Learned estimates of DFT results for materials that may not exist:

AgMg(110) on PbWO4(101) (scheelite structure)
functional: ML-r2SCAN+rVV10 with HSE06 band edges
electron injection barrier: 1.18 eV

CuZn(110) deposited on ZrO2(210) (polar orthorhombic hafnia structure)
functional: ML-r2SCAN+rVV10 with HSE06 band edges
electron injection barrier: 1.96 eV

Nb(110) deposited on La2SiO5(100) (X1 oxyorthosilicate type)
functional: ML-r2SCAN+rVV10 with HSE06 band edges
electron injection barrier: 1.80 eV

CuPd(110) deposited on SiC(110) (zinc blende structure)
functional: ML-r2SCAN+rVV10 with HSE06 band edges
electron injection barrier: 0.79 eV

Ba(110) deposited on YF3(001) (β-YF3 type)
functional: ML-r2SCAN+rVV10 with HSE06 band edges
electron injection barrier: 2.21 eV

Fe(110) deposited on ZnO(10−10) (wurtzite type)
functional: ML-r2SCAN+rVV10 with HSE06 band edges
electron injection barrier: -0.05 eV

CuAu(101) on ZrO2(110) (polar orthorhombic hafnia structure)
functional: ML-r2SCAN+rVV10 with HSE06 band edges
electron injection barrier: 2.48 eV

Rh(111) deposited on MgF2(101) (rutile type)
functional: ML-r2SCAN+rVV10 with HSE06 band edges
electron injection barrier: 3.70 eV

La(111) deposited on SrO-ended SrTiO3(001) (cubic perovskite type)
functional: ML-r2SCAN+rVV10 with HSE06 band edges
electron injection barrier: 0.05 eV

Os(0001) on Mg2SiO4(100) (olivine structure)
functional: ML-r2SCAN+rVV10 with HSE06 band edges
electron injection barrier: 3.66 eV

RuAl(110) deposited on Ta2O5(100) (B-type pentoxide type)
functional: ML-r2SCAN+rVV10 with HSE06 band edges
electron injection barrier: 1.03 eV

Pt(001) deposited on YF3(001) (β-YF3 type)
functional: ML-r2SCAN+rVV10 with HSE06 band edges
electron injection barrier: 5.38 eV

Cu(001) deposited on ZrO2(111) (baddeleyite structure)
functional: ML-r2SCAN+rVV10 with HSE06 band edges
electron injection barrier: 1.26 eV

NiAl(110) on CdF2(110) (fluorite structure)
functional: ML-r2SCAN+rVV10 with HSE06 band edges
electron injection barrier: 0.13 eV

In(101) deposited on Sc2Si2O7(110) (thortveitite type)
functional: ML-r2SCAN+rVV10 with HSE06 band edges
electron injection barrier: 1.63 eV

TiN(001) deposited on BP(110) (zinc blende type)
functional: ML-r2SCAN+rVV10 with HSE06 band edges
electron injection barrier: 1.16 eV

Pd(001) deposited on GeO2(110) (rutile structure)
functional: ML-r2SCAN+rVV10 with HSE06 band edges
electron injection barrier: 0.98 eV

Co(0001) deposited on ZnF2(110) (rutile type)
functional: ML-r2SCAN+rVV10 with HSE06 band edges
electron injection barrier: 1.70 eV

Pt(001) on Ca-ended CaZrO3(010) (orthorhombic perovskite structure)
functional: ML-r2SCAN+rVV10 with HSE06 band edges
electron injection barrier: 2.54 eV

Cu(111) deposited on Y2SiO5(−111) (X2 oxyorthosilicate type)
functional: ML-r2SCAN+rVV10 with HSE06 band edges
electron injection barrier: 3.05 eV

W(110) deposited on BeO(10−10) (wurtzite type)
functional: ML-r2SCAN+rVV10 with HSE06 band edges
electron injection barrier: 5.20 eV

Sn(100) deposited on La2SiO5(100) (X1 oxyorthosilicate type)
functional: ML-r2SCAN+rVV10 with HSE06 band edges
electron injection barrier: 2.58 eV

Nb(110) deposited on Al2SiO5(001) (andalusite type)
functional: ML-r2SCAN+rVV10 with HSE06 band edges
electron injection barrier: 2.96 eV

CuPd(110) deposited on YF3(010) (β-YF3 type)
functional: ML-r2SCAN+rVV10 with HSE06 band edges
electron injection barrier: 4.15 eV